Estimates, from a fitted model

-- ML-estimated fundamental gap of Rb3AsPt3Se4Br4 is 1.16 eV
The ML-estimated band gap associated with NaRu2Al5S12 is 1.7 eV.